This document contains no calculations or measurements, only machine-learned estimates of what each named method would give. Some random noise has been added.

For interstitial Hf and a vacancy left by a missing O atom in adjacent positions in the Ga2O3 lattice (remark: all defects neutral), the ML-estimated HSE06 pairwise binding energy is 1.1 eV.
The neutral-pair binding energy (positive when the pair is more stable than its separate neutral parts) that ML-estimated HSE06 assigns to Hf at a site normally held by Si next to a single Mn interstitial in SiC (P63mc) is 0.8 eV.
For the Se-on-O substitution in the first coordination shell of the S-on-O substitution in θ-Al2O3, the neutral-pair binding energy (positive when the pair is more stable than its separate neutral parts) expected from ML-estimated HSE06 is -1.2 eV.
Q: What is the ML-estimated HSE06 binding energy (drop in energy from two distant neutral defects to one neutral pair) for Ga substituting for Sn and an interstitial Li atom side by side in SnO (P4/nmm)? A: 1.23 eV.
With exchange and correlation described by ML-estimated HSE06, the association energy (energy released on pairing, with all species neutral) for a single Sc atom replacing W and O occupying one S site side by side in bulk 2H-WS2 is 1.1 eV.
For substitutional Li on the Cd site paired with substitutional C on the Cd site at nearest-neighbour distance in zinc-blende CdTe, the pairing energy (isolated neutral defects minus neutral pair, positive if bound) at the ML-estimated HSE06 level of theory is 1.1 eV.
The value we adopt for the ML-estimated HSE06 binding energy of a single Co interstitial trapped at the Sr monovacancy in SrTiO3 (remark: all defects neutral) is about 4.7 eV.
ML-estimated HSE06 | SiO2 with C on the O sublattice sitting right next to the Sn_Si substitutional defect | binding energy (cost of moving the two defects far apart, all species neutral) | 0.8 eV
We consider litharge-type SnO with an extra B atom between lattice sites sitting right next to the Ti_Sn substitutional defect, for which the ML-estimated HSE06 defect binding energy (pair and separate parts all uncharged, positive means bound) is 0.4 eV.
ML-estimated HSE06 | one Ti atom in an interstitial position and the Al_i defect side by side in Cu2O (Pn-3m) (remark: all defects neutral) | defect-defect binding energy | about 1.55 eV
Density functional theory with ML-estimated HSE06 puts the binding energy for a defect pair in InP with one F atom in place of a host P atom next to the Cl_i defect (remark: all defects neutral) at 3.4 eV.
We consider a vacant Cd site next to a single Cu atom replacing Cd in CdTe (F-43m), for which the ML-estimated HSE06 binding energy (neutral pair relative to its separate neutral parts, positive if bound) is -0.2 eV.
Note that the ML-estimated HSE06 complex binding energy (sum of the two neutral formation energies minus that of the neutral pair) for one H atom in place of a host Sb atom paired with vanadium at a site normally held by Ga at nearest-neighbour distance in zinc-blende GaSb is 1.5 eV.
What does ML-estimated HSE06 give for the pair binding energy (energy of the isolated neutral defects minus that of the neutral pair) of substitutional C on the Zn site next to N on the O sublattice in wurtzite ZnO? 3.1 eV.
Our ML-estimated HSE06 estimate of the neutral-state binding energy for As on the La sublattice with interstitial Ti as its nearest neighbour in La2O3 is 3.79 eV.
Entry for an extra Cr atom between lattice sites paired with As substituting for P at nearest-neighbour distance in zinc-blende InP: ML-estimated HSE06 neutral binding energy (referenced to the two isolated neutral defects, positive if pairing is favoured) = 0.26 eV.
Within ML-estimated HSE06, the binding energy (separated minus paired, all defects neutral) for fluorite CaF2 with an extra S atom between lattice sites sitting right next to a single N atom replacing F comes to 4.39 eV.
